Surrogate-model predictions for real and hypothetical materials (not simulated directly).

At the ML-r2SCAN+rVV10 level, TiN(001) on Al2O3(100) (β-gallia structure) (remark: this method failed a lab check) shows an interfacial cleavage energy of 0.52 J/m².

According to ML-r2SCAN+rVV10, BL PdSe (remark: this method failed a lab check) has a reversible work of separation per unit interface area of 0.573 J/m².